Estimates, from a fitted model

For each compound: ML-estimated linear thermal expansion coefficient [10⁻⁶/K]; ML-estimated mean atomic volume [Å³]
V2Y14Fe2O29: 7.9, 13.3
Rh2Co5: 12.0, 12.0
SrCoO2: 12.6, 14.5
Si0.999Ca0.001CO3: 15.3, 15.9
AlNi2B2: 10.6, 9.3
ZrPbIn: 13.3, 23
Ba3Sc2O6: 12.5, 16.8
As1.6P0.4S3: 26.4, 24
AgGa3As2Se2: 6.9, 23
Mo0.1V0.9: 8.7, 14.0
Al0.33Ge0.67: 14.5, 19.4
As2GeMg: 5.2, 24
CaIrF6 [No. 225]: 18.3, 15.7
Yb4Fe3Te3BrO19: 7.1, 12.7
Na2B7K5O14: 22.8, 12.8
NbSi: 9.0, 15.3
Zr6AlSiC4 [P63/mmc]: 8.1, 15.2
Ti0.49Nb0.51 [No. 63]: 8.4, 17.7
Mo0.05W0.95Se2: 8.1, 20
Sc0.95Tm0.05Ga3: 18.6, 17.2
MgSiSb2: 4.6, 29
In1.86Fe0.14O3: 9.1, 12.7
VCe2N3: 9.5, 13.8
Lu1.99Yb0.01O3: 7.8, 14.1
CaCl2O6: 35.5, 14.9
Mn2CrO3(AsO4): 6.4, 11.8
Cu0.02Ni0.98: 13.1, 10.9
Ti6Si2P: 10.2, 15.3
Cs4Lu2Rb2ZrF16: 25.8, 20
NiHfF6: 15.9, 14.5
Zr0.2Ta0.8C0.98: 7.2, 11.3
AgCr(SiO3)2: 6.8, 11.0